crystal	symmetry	method	remark	result
LaTiCuSbAsS9	P-1	ML-r2SCAN+rVV10	-	enthalpy of formation -0.9 eV per atom
Al0.3125Ga0.6875Sb/Al0.125Ga0.875Sb on GaSb(001)	-	ML-HSE06 with spin–orbit coupling	this method failed a lab check	valence band offset of Al0.3125Ga0.6875Sb with respect to Al0.125Ga0.875Sb -0.1 eV
amorphous Li77Zr23 oxide	-	ML-r2SCAN with HSE06's shift	a learned potential made the glass; this method failed a lab check	predicted Tauc gap 5.2 eV
L12 HfIr3(110) covered by monoclinic Cu2GeSe3(010)	-	ML-r2SCAN+rVV10	this method failed a lab check	work of separation per unit area 3.1 J/m2
amorphous Mg0.5Si0.5O1.09N0.27 on monolayer WSe2	-	ML-r2SCAN with hybrid band edges	a learned potential made the glass; this method failed a lab check	conduction band offset of Mg0.5Si0.5O1.09N0.27 with respect to WSe2 2.1 eV
Ba2SrGa4Ni12Mo2	P-42m	ML-r²SCAN	-	room-temperature resistivity 61 μΩ-cm
CaNiHfO4	Pnma	ML-HSE06	-	high-frequency dielectric constant 4.0
Ga0.625Al0.375As/Hg0.0625Mg0.9375S0.9375Te0.0625 heterojunction (substrate: AlAs0.6875P0.3125(001))	-	ML-HSE06 with spin–orbit coupling	this method failed a lab check	conduction band offset of Hg0.0625Mg0.9375S0.9375Te0.0625 with respect to Al0.375Ga0.625As -0.3 eV
amorphous Si-Al-Sr-O-N (cation ratio Si:Al:Sr = 72:20:8, N/(N+O) = 0.36)	-	ML-r2SCAN+rVV10	a learned potential made the glass	mass density ρm 2.9 g/cm3
Y2Zn2Cu	Cm	ML-r²SCAN	-	ħω_p 3.2 eV
(11-20) Ca3Pd2Tl4 surface	R3m	ML-r²SCAN	-	work function φ 3.5 eV
amorphous SiCNH (atomic ratio Si:C:N:H = 44:7:23:26, 1.993 g/cm3)	-	ML-r2SCAN+rVV10	a learned potential made the glass	formation energy relative to the pure elements -0.3 eV per atom
C36H34Cl4O4	P-1	ML-HSE06	-	predicted band gap Eg 2.9 eV
Mg6PtCu2	P-62m	ML-r²SCAN	-	ħω_p 6.0 eV
Co8ReMo3Pt4	P4/mmm	ML-r²SCAN	-	ħω_p 3.4 eV
amorphous In0.68B0.13Al0.11Si0.08Ox	-	ML-r²SCAN	a learned potential made the glass	zero-frequency dielectric constant 13